Estimated by a model fitted to DFT

Compound	Functional	Remark	Result
Ti4O5 (100) (I4/m)/CaWO4 (101) (I41/a)	ML-estimated r2SCAN+rVV10	this method failed a lab check: work of separation	separation work 1.1 J/m²
ZrTe5 (010) (Cmcm)/La2GeI2 (0001) (R-3m)	ML-estimated r2SCAN+rVV10	this method failed a lab check: work of separation	separation work 0.19 J/m²
Im-3m V(110) on R-3c Ba3W2O9(01-12)	ML-estimated r2SCAN+rVV10	this method failed a lab check: work of separation	separation work 1.91 J/m²
IrSi (011) (Pnma)/Co (111) (Fm-3m)	ML-estimated r2SCAN+rVV10	-	separation work 3.64 J/m²
DyH2 (111) (Fm-3m)/Zr2Ni (110) (I4/mcm)	ML-estimated r2SCAN+rVV10	-	separation work 2.2 J/m²
Al (111) on top of B-ended aluminium diboride-structured MgB2 (0001)	ML-estimated r2SCAN+rVV10	this method has passed no lab check, and failed one on pairs that react	ideal work of separation (W_sep) 3.74 J/m²
NiTe2 (0001) (P-3m1)/AgScSe2 (0001) (P-3m1)	ML-estimated r2SCAN+rVV10	this method failed a lab check: work of separation	separation work 0.84 J/m²
P4/nmm InBi(102) on Fd-3m C(110)	ML-estimated r2SCAN+rVV10	this method failed a lab check: work of separation	separation work 1.56 J/m²
WC (10-10) (P-6m2)/Ti3B4 (001) (Immm)	ML-estimated r2SCAN+rVV10	-	separation work 4.56 J/m²
TaNi3 (010) (Pmmn)/FeSi (100) (P213)	ML-estimated r2SCAN+rVV10	this method failed a lab check: work of separation	separation work 5.23 J/m²
FePt (100) (P4/mmm)/Gd2BiO2 (101) (I4/mmm)	ML-estimated r2SCAN+rVV10	-	separation work 2.64 J/m²
BiNbO4 (010) (Pnna)/SnNb2O6 (100) (C2/c)	ML-estimated r2SCAN+rVV10	-	separation work 1.37 J/m²
LaRu2 (111) (Fd-3m)/ZrO2 (111) (Fm-3m)	ML-estimated r2SCAN+rVV10	this method failed a lab check: work of separation	separation work 1.42 J/m²
Pm-3m Pd3Sn(110) on Im-3m W(110)	ML-estimated r2SCAN+rVV10	-	separation work 4.54 J/m²
Fm-3m PaAs(100) on Fm-3m ThN(100)	ML-estimated r2SCAN+rVV10	-	separation work 1.66 J/m²
Ge2Sb2Te5 (0001) (P-3m1)/GdScO3 (110) (Pnma)	ML-estimated r2SCAN+rVV10	-	separation work 0.36 J/m²